Estimated by a model fitted to DFT

monoclinic HfO2, nearest-neighbor pair of a Hf interstitial and substitutional Lu on the Hf sublattice by ML-estimated HSE06 → binding energy (positive if they attract) (Lu_Hf(-1) + Hf_i(+1) → Lu_Hf–Hf_i(0)) 0.58 eV
4H-SiC, Fe on the C sublattice adjacent to one O atom in an interstitial position by estimated HSE06 → fixed-charge binding energy for Fe_C(0) + O_i(-2) → Fe_C–O_i(-2) 1.41 eV
wurtzite AlN [P63mc], N_i interstitial beside sodium on the aluminum site by estimated HSE06 → charge-conserving binding energy for Na_Al(-2) + N_i(-1) → Na_Al–N_i(-3) -0.77 eV
bixbyite In2O3 [Ia-3], interstitial Mn and the Mo_In substitutional defect side by side by estimated HSE06 → binding energy (positive if they attract) (Mo_In(+1) + Mn_i(+1) → Mo_In–Mn_i(+2)) 0.29 eV
β-Ga2O3, nearest-neighbour pair of the W_Ga substitutional defect and substitutional C on the O site by ML-estimated HSE06 → binding energy (positive if they attract) (C_O(+4) + W_Ga(+3) → C_O–W_Ga(+7)) -3.03 eV
rutile SnO2 [P42/mnm], interstitial H beside Cl on the O site by surrogate HSE06 → equilibrium binding energy at the valence band's top -0.37 eV
MgO [Fm-3m], C on O's site next to Lu on Mg's site by ML-predicted HSE06 → binding energy for E_F pinned at the conduction band's bottom 1.49 eV
wurtzite GaN, one As atom in place of a host N atom as a nearest neighbour of Y on the Ga sublattice by ML-estimated HSE06 → pair binding energy (As_N(0) + Y_Ga(0) → As_N–Y_Ga(0)) -0.37 eV
InGaZnO4 [P2/m], zirconium at a gallium site beside substitutional nitrogen on the oxygen sublattice, an ordered alloy by surrogate HSE06 → complex binding energy, N_O(+4) + Zr_Ga(+1) → N_O–Zr_Ga(+5) -1.85 eV
silicon, Au on Si's site next to Au on Si's site by ML-HSE06 → stabilization energy of the pair in Au_Si(0) + Au_Si(0) → Au_Si–Au_Si(0) 1.57 eV
diamond, interstitial O beside As in place of one C atom by ML-estimated HSE06 → equilibrium binding energy at the conduction band's bottom 2.71 eV
BN [F-43m], Ga_N-Mg_B pair by ML-predicted HSE06 → binding energy (positive if they attract) (Ga_N(-2) + Mg_B(-1) → Ga_N–Mg_B(-3)) -1.35 eV
α-Al2O3, one H atom in an interstitial position paired with the Na-on-Al substitution at nearest-neighbour distance by surrogate HSE06 → binding energy of the neutral pair 6.17 eV
zinc-blende SiGe, Cr_i interstitial beside an antimony atom occupying a silicon site, an ordered alloy by estimated HSE06 → E_B (neutral) 0.22 eV
monoclinic ZrO2 [P21/c], nearest-neighbor pair of Ti replacing a Zr atom and an O_Zr substitution by ML-estimated HSE06 → binding energy of the -4 complex 0.26 eV
anatase (TiO2), Mg atom occupying a Ti site next to a S atom occupying an O site by ML-HSE06 → binding energy (positive if they attract) (Mg_Ti(-2) + S_O(+2) → Mg_Ti–S_O(0)) 0.83 eV
cubic Y2O3, substitutional S on the O site next to interstitial F by ML-estimated HSE06 → charge-neutral pair binding energy 1.33 eV
α-quartz SiO2, substitutional C on the Si sublattice paired with a N_i interstitial by ML-predicted HSE06 → charge-conserving binding energy for C_Si(0) + N_i(0) → C_Si–N_i(0) 1.27 eV
HfSiO4 [I41/amd], nearest-neighbour configuration of Sb at a site normally held by Hf and a single Mg atom replacing Hf by ML-predicted HSE06 → binding energy of the pair in charge state -4 -1.1 eV
CuAu-I ordered InGaAs2 [P-4m2], nearest-neighbor pair of a K atom occupying a Ga site and a Cl atom occupying an As site, an ordered alloy by surrogate HSE06 → binding energy with the Fermi level at the conduction band's bottom 1.88 eV
hexagonal La$_{2}$O$_{3}$, Zn substitutional on La paired with a vanadium interstitial by ML-DFT-HSE06 → binding energy (positive if they attract) (Zn_La(-1) + vanadium_i(+3) → Zn_La–vanadium_i(+2)) 1.66 eV
bulk 2H-MoS2, one Hf atom in place of a host Mo atom and the S monovacancy side by side by ML-HSE06 → stabilization energy of the pair in Hf_Mo(-2) + v_S(0) → Hf_Mo–v_S(-2) 0.32 eV
zinc-blende GaAs, complex of a Sn atom occupying a Ga site and substitutional Zr on the Ga sublattice by ML-estimated HSE06 → binding energy (positive if they attract) (Sn_Ga(+1) + Zr_Ga(+1) + 2 e⁻ → Sn_Ga–Zr_Ga(0)) -0.26 eV
alpha-SnO [P4/nmm], Al_Sn-F_O pair by estimated HSE06 → binding energy (positive if they attract) (Al_Sn(-1) + F_O(+1) → Al_Sn–F_O(0)) 0.39 eV
zinc-blende ZnS [F-43m], Be_Zn-F_i pair by surrogate HSE06 → E_B (neutral) 0.48 eV
cuprite (Cu2O), La on Cu's site next to interstitial K by surrogate HSE06 → energy gain upon La_Cu(0) + K_i(+1) → La_Cu–K_i(+1) 0.16 eV
fluorite CaF2, complex of substitutional Mn on the Ca sublattice and a vacancy on the F site by ML-predicted HSE06 → binding energy (positive if they attract) (Mn_Ca(0) + v_F(+1) → Mn_Ca–v_F(+1)) 0.26 eV
alpha-quartz GeO2, H_i interstitial beside Li replacing a Ge atom by ML-HSE06 → binding energy (positive if they attract) (Li_Ge(-1) + H_i(+1) → Li_Ge–H_i(0)) 2.33 eV